- VPt₃ on GaSb(100): ML-DFT-r2SCAN interface energy 0.15 J/m²
- LiZnAsO₄ in Imma: ML-DFT-r2SCAN hole mass 2.12 m_e
- amorphous In78Mo16Si6 oxide: ML-DFT-r2SCAN (remark: a learned potential made the glass) static dielectric constant 16.4
- Si₀.₈₁₂₅Ge₀.₁₈₇₅/Si heterojunction grown on GaAs(110): ML-HSE06 + SOC (remark: this method failed a lab check) hole barrier from the first layer into the second 0.11 eV
- crystalline IrW gate electrode on a-ZrO₂: ML-DFT-r2SCAN (remark: a learned potential made the glass) unrelaxed work of separation 3.13 J/m²
- amorphous Zn63Zr33Ta4 oxide: ML-r²SCAN+rVV10 (remark: a learned potential made the glass) density 5.73 g/cm³
- V3Pd on InP(001): ML-r²SCAN with HSE06 band edges (remark: this method failed a lab check) electron barrier 0.40 eV
- β-AlGaO₃/β-Al₀.₇₅In₀.₂₅GaO₃ heterojunction grown on β-Al₀.₇₅Ga₁.₂₅O₃(010): an ML model of a dielectric-dependent hybrid + SOC (remark: this method failed a lab check) hole barrier from the first layer into the second -0.05 eV
- amorphous C92H8 at 3.355 g/cm³: ML-r²SCAN+rVV10 (remark: a learned potential made the glass) formation energy 0.55 eV/atom
- Sb4In3Sn in Pmm2: ML-DFT-r2SCAN plasma frequency 3.07 eV
- MoO(SO₄) in P2₁/m: ML-r²SCAN+U and HSE06 electronic permittivity 3.96
- Ag3AuS2 in R-3m: ML-DFT-r2SCAN mean electron mass 0.37 electron masses
- MoNi3As3 in Cm: ML-r²SCAN+rVV10 shear modulus 61 GPa
- Hf12Cu3As12Au2 in Amm2, (011) surface: ML-DFT-r2SCAN work function 4.30 eV
- Mg₃Al₂Se₆ in R-3m: ML-DD-r²SCANH with spin-orbit coupling estimated band gap 2.70 eV
- Mg₃Cd₂Hg₃Te₈ in P-4m2, neutral Mg vacancy defect (Vac_Mg), Mg-rich: ML-r²SCAN+rVV10 defect formation energy 3.52 eV